Machine-learning estimates, not calculations

β-Si3N4, B at the Si position adjacent to Sn at the Si position by ML-estimated DFT-HSE06 (remark: shallow levels aren't counted) -> transition level above valence band (-1/-3) 4.69 eV
4H-SiC (P63mc, No. 186), B at the Si position adjacent to vanadium in an interstitial position by ML-predicted DFT-HSE06 (remark: shallow levels aren't counted) -> transition level above valence band (+1/0) 2.02 eV
bixbyite In2O3 (Ia-3, No. 206), Be at the In position adjacent to La at the In position by ML-predicted DFT-HSE06 (remark: shallow levels aren't counted) -> transition level above valence band (0/-1) 1.32 eV
low quartz (SiO2), B at the Si position adjacent to Na at the Si position by estimated DFT-HSE06 (remark: shallow levels aren't counted) -> transition level above valence band (-2/-3) 4.36 eV
HfO2 (Pca21, No. 29), Ta at the Hf position adjacent to W at the Hf position by estimated DFT-HSE06 (remark: shallow levels aren't counted) -> transition level above valence band (+2/+1) 3.32 eV
ordered Hf0.5Zr0.5O2 (Pc, No. 7), Ta at the Hf position adjacent to a Zr-on-O antisite, modeled as an ordered alloy by ML-predicted DFT-HSE06 (remark: shallow levels aren't counted) -> transition level above valence band (-4/-5) 5.45 eV
hexagonal La2O3, B at the La position adjacent to K at the La position by estimated DFT-HSE06 (remark: shallow levels aren't counted) -> transition level above valence band (+1/0) 0.75 eV
wurtzite GaN (P63mc), Ca on Ga's site next to Sc on Ga's site by ML-DFT-HSE06 (remark: shallow levels aren't counted) -> transition level above valence band (+1/0) 0.07 eV
zincblende Si0.5Ge0.5 (F-43m, No. 216), Sn at the Ge position adjacent to a Ge monovacancy, modeled as an ordered alloy by ML-predicted DFT-HSE06 (remark: shallow levels aren't counted) -> transition level above valence band (-1/-2) 0.72 eV